## trigonal CaCuSbO6 [#149]
ML-r2SCAN meta-GGA results
vib. free energy (298 K): 49 meV per atom

## monoclinic AgTiPuO6 [#15]
ML-r2SCAN meta-GGA results
vib. free energy (298 K): 28 meV per atom

## triclinic MnGa2SSe3 [#1]
ML-r²SCAN+rVV10 results
vib. free energy (298 K): -23 meV per atom

## orthorhombic NiTa2F12 [#74]
ML-r²SCAN+rVV10 results
vib. free energy (298 K): 17 meV per atom

## orthorhombic Rb2Se3 [#36]
ML-r²SCAN+rVV10 results
vib. free energy (298 K): -68 meV per atom

## monoclinic Ba4SnI4 [#12]
ML-r²SCAN+rVV10 results
vib. free energy (298 K): -90 meV per atom

## Y2Ti9Mn2Ga4 [P-3m1]
ML-r2SCAN meta-GGA results
vib. free energy (298 K): -15 meV per atom

## monoclinic Ti6C5O [#12]
ML-r2SCAN meta-GGA results
vib. free energy (298 K): 65 meV per atom

## monoclinic Mg2Ga4Si2Ag4Se7S5 [#4]
ML-r2SCAN meta-GGA results
vib. free energy (298 K): -24 meV per atom

## trigonal Tb3BiO6 [#152]
ML-r2SCAN meta-GGA results
vib. free energy (298 K): 14 meV per atom

## tetragonal BaAg2O2 [#141]
ML-r2SCAN meta-GGA results
vib. free energy (298 K): -29 meV per atom

## triclinic MnIn2TeSe3 [#1]
ML-r²SCAN+rVV10 results
vib. free energy (298 K): -47 meV per atom

## Ba3Zr2VO9 [C2/m]
ML-r²SCAN+U results
vib. free energy (298 K): 21 meV per atom

## triclinic Al2In6GaBi3S18 [#2]
ML-r2SCAN meta-GGA results
vib. free energy (298 K): -16 meV per atom

## monoclinic Ta3Co2Si3 [#15]
ML-r2SCAN meta-GGA results
vib. free energy (298 K): 9 meV per atom

## tetragonal CoHfF6 [#84]
ML-r²SCAN+U results
vib. free energy (298 K): 13 meV per atom

## CdInGaSe2S2 [C2]
ML-r2SCAN meta-GGA results
vib. free energy (298 K): -28 meV per atom

## cubic Pd3Al2MoO9 [#216]
ML-r²SCAN+U results
vib. free energy (298 K): 52 meV per atom

## monoclinic Mn3(VO4)2 [#14]
ML-r²SCAN+U results
vib. free energy (298 K): 39 meV per atom

## hexagonal Dy3CuGeS7 [#173]
ML-r²SCAN+rVV10 results
vib. free energy (298 K): -10 meV per atom

## monoclinic BaZrSi2O7 [#5]
ML-r2SCAN meta-GGA results
vib. free energy (298 K): 57 meV per atom

## rhombohedral Y3InO6 [#148]
ML-r2SCAN meta-GGA results
vib. free energy (298 K): 32 meV per atom

## tetragonal BaHgAsF [#129]
ML-r2SCAN meta-GGA results
vib. free energy (298 K): -51 meV per atom

## orthorhombic Mg6MnN5 [#63]
ML-r2SCAN meta-GGA results
vib. free energy (298 K): 52 meV per atom

## LaGaBi [P4/mmm]
ML-r²SCAN+rVV10 results
vib. free energy (298 K): -67 meV per atom

## cubic Ba4Ca6Ta2O19 [#196]
ML-r²SCAN+U results
vib. free energy (298 K): 20 meV per atom

## rhombohedral SrCa2Po3O9 [#161]
ML-r2SCAN meta-GGA results
vib. free energy (298 K): 13 meV per atom

## triclinic MnGa2S2Se2 [#1]
ML-r²SCAN+rVV10 results
vib. free energy (298 K): -16 meV per atom

## monoclinic CoU2Te5 [#15]
ML-r2SCAN meta-GGA results
vib. free energy (298 K): -65 meV per atom

## tetragonal Mg4MnS5 [#82]
ML-r²SCAN+rVV10 results
vib. free energy (298 K): 6 meV per atom

## rhombohedral Sr4PtO6 [#167]
ML-r2SCAN meta-GGA results
vib. free energy (298 K): 16 meV per atom

## triclinic MnNbF6 [#2]
ML-r²SCAN+U results
vib. free energy (298 K): 4 meV per atom